Neural-network predictions for materials that may not exist (not calculations).

According to ML-r²SCAN, the neutral Ru vacancy in trigonal Ru8Cu [No. 164] (μ_Ru at the Ru-rich limit) has a variation of the total magnetic moment of -0.01 μ_B.